| compound | theory | remark | result |
|---|---|---|---|
| R-3m BaTiF6(11-20) on I-4 ZnAl2Se4(100) | ML-r²SCAN+rVV10 with HSE06 band edges | - | valence band offset Ev(BaTiF₆) − Ev(ZnAl₂Se₄) -3.8 eV |
| tetragonal InGaSb₂(100) [zincblende (110)] with a cubic K₂Se(111) overlayer | ML-r²SCAN+rVV10 with HSE06 band edges | - | valence band offset Ev(K₂Se) − Ev(InGaSb₂) -0.7 eV |
| F-43m BN(110) on Pn-3m Cu2O(111) | ML-r²SCAN+rVV10 with HSE06 band edges | - | valence band offset Ev(BN) − Ev(Cu₂O) -1.7 eV |
| cubic NdN(100) with a cubic MgS(100) overlayer | ML-r²SCAN+rVV10 with HSE06 band edges | 4f levels left out | valence band offset Ev(MgS) − Ev(NdN) -1.3 eV |
| hexagonal K₃Sb(0001) with a trigonal Ge₃N₄(10-10) overlayer | ML-r²SCAN+rVV10 with HSE06 band edges | - | valence band offset Ev(Ge₃N₄) − Ev(K₃Sb) -1.3 eV |
| R3m InSe(0001) on R3c BaB2O4(11-20) | ML-r²SCAN+rVV10 with HSE06 band edges | - | valence band offset Ev(InSe) − Ev(BaB₂O₄) 1.3 eV |
| cubic KF(100) with a cubic GaP(100) overlayer | ML-r²SCAN+rVV10 with HSE06 band edges | - | valence band offset Ev(GaP) − Ev(KF) 5.2 eV |
| C2/c LaNbO4(22-1) on I-4 ZnGa2S4(100), fit 2 | ML-r²SCAN+rVV10 with HSE06 band edges | - | valence band offset Ev(LaNbO₄) − Ev(ZnGa₂S₄) -1.3 eV |
| cubic GaP(110) with a tetragonal Cu₂ZnGeSe₄(001) overlayer, lattice match 2 | ML-r²SCAN+rVV10 with HSE06 band edges | - | valence band offset Ev(Cu₂ZnGeSe₄) − Ev(GaP) 0.8 eV |
| tetragonal BaTiO₃(100) with a cubic Sr₃BiN(110) overlayer | ML-r²SCAN+rVV10 with HSE06 band edges | - | valence band offset Ev(Sr₃BiN) − Ev(BaTiO₃) 3.2 eV |
| Fm-3m RbBr(100) on Cmcm Sr2Ta2O7(010) | ML-r²SCAN+rVV10 with HSE06 band edges | - | valence band offset Ev(RbBr) − Ev(Sr₂Ta₂O₇) 0.4 eV |
| orthorhombic Ag₂O₃(110) with an orthorhombic SnS(100) overlayer | ML-r²SCAN+rVV10 with HSE06 band edges | - | valence band offset Ev(SnS) − Ev(Ag₂O₃) 1.0 eV |
| P-421m BaS3(100) on P63/mmc YSF(0001) | ML-r²SCAN+rVV10 with HSE06 band edges | - | valence band offset Ev(BaS₃) − Ev(YSF) 1.0 eV |
| P-3m1 Ge2Sb2Te5(0001) on Fm-3m SrTe(100) | ML-r²SCAN+rVV10 with HSE06 band edges | - | valence band offset Ev(Ge₂Sb₂Te₅) − Ev(SrTe) 0.2 eV |
| tetragonal NdSF(001) with an orthorhombic Cs₂Se₃(010) overlayer | ML-r²SCAN+rVV10 with HSE06 band edges | 4f levels left out | valence band offset Ev(Cs₂Se₃) − Ev(NdSF) 1.6 eV |
| P-3m1 Cs2PtC2(10-10) on Ibam SiS2(010) | ML-r²SCAN+rVV10 with HSE06 band edges | - | valence band offset Ev(Cs₂PtC₂) − Ev(SiS₂) 3.7 eV |
| I-42d ZnGeAs2(101) on P63/mmc MoTe2(0001), fit 2 | ML-r²SCAN+rVV10 with HSE06 band edges | - | valence band offset Ev(ZnGeAs₂) − Ev(MoTe₂) 0.4 eV |
| cubic AlSb(110) with an orthorhombic ScAlO₃(001) overlayer | ML-r²SCAN+rVV10 with HSE06 band edges | - | valence band offset Ev(ScAlO₃) − Ev(AlSb) -3.7 eV |
| monoclinic SrAl₄O₇(001) with a rhombohedral CdCl₂(0001) overlayer | ML-r²SCAN+rVV10 with HSE06 band edges | - | valence band offset Ev(CdCl₂) − Ev(SrAl₄O₇) -1.6 eV |
| orthorhombic Rb₂PtS₂(011) with a monoclinic Cu₂SiSe₃(010) overlayer | ML-r²SCAN+rVV10 with HSE06 band edges | - | valence band offset Ev(Cu₂SiSe₃) − Ev(Rb₂PtS₂) -0.5 eV |
| Fm-3m KCl(100) on I-42d CuGaSe2(103) | ML-r²SCAN+rVV10 with HSE06 band edges | - | valence band offset Ev(KCl) − Ev(CuGaSe₂) -2.6 eV |
| cubic SiGe(110) with a rhombohedral CaCN₂(01-12) overlayer | ML-r²SCAN+rVV10 with HSE06 band edges | - | valence band offset Ev(CaCN₂) − Ev(SiGe) -3.0 eV |
| cubic PbSe(100) with an orthorhombic TlI(010) overlayer | ML-r²SCAN+rVV10 with HSE06 band edges | - | valence band offset Ev(TlI) − Ev(PbSe) -1.0 eV |
| I4/mmm K2MgH4(001) on Pm-3m SrTiO3(100) | ML-r²SCAN+rVV10 with HSE06 band edges | - | valence band offset Ev(K₂MgH₄) − Ev(SrTiO₃) 0.5 eV |